This document contains no calculations or measurements, only machine-learned estimates of what each named method would give. Some random noise has been added.

Within surrogate r2SCAN, the film-substrate work of separation (including relaxation, with the impurity remaining on the surface where it is more stable) for the Re(0001)/Pb-ended tetragonal perovskite-type PbTiO3(100) interface with an amount of O equivalent to 0.55 ML (remark: not checked against measurements) comes to 0.0 J/m².
Method: surrogate r2SCAN+rVV10; property: relaxed work of separation (impurity left on the energetically preferred surface); structure: the interface between Au(111) and rutile-type RuO2(101) containing 8.2 F atoms per square nanometre (remark: this method has passed no lab check, and failed one on pairs that react); value: 1.29 J/m².
Within the surrogate r2SCAN+rVV10 approximation, the relaxed work of adhesion for K(110) deposited over H at a dose of 1.2e15 cm^-2 on FeB-type TiSi(001) (remark: this method has passed no lab check, and failed one on pairs that react) takes the value about 1.2 J/m².
System: the Sb(0001)/LaGaO3(120) (orthorhombic perovskite structure) interface with 12.2 atoms/nm² of Cl (remark: not checked against measurements); functional: surrogate r2SCAN; relaxed separation energy per unit area: 0.4 J/m².
Surrogate r2SCAN | an interface holding an amount of O equivalent to 3/4 ML between Pd(111) and Si2N2O(110) (sinoite structure) (remark: not checked against measurements) | film-substrate work of separation (including relaxation, with the impurity remaining on the surface where it is more stable) | 1.73 J/m2
The surrogate r2SCAN+rVV10 prediction for the relaxed adhesion energy (work per area to split the interface, minimized over which surface keeps the impurity) of an overlayer of In(101) on zircon-type ScPO4(100) with a sheet density of 1.2e15 Mn atoms per cm² at the buried interface (remark: this method failed a lab check: a work of adhesion's change between two substrates) is 0.3 J/m2.
With the surrogate r2SCAN+rVV10 functional, the relaxed work of separation (cost per unit area of detaching the film, with the impurity on the more favourable face) for Ir(001) bonded to rhombohedral perovskite-type LaAlO3(11-20) with O at 1/4 monolayer coverage in between (remark: this method failed a lab check: a work of adhesion's change between two substrates) works out to 2.12 J/m².
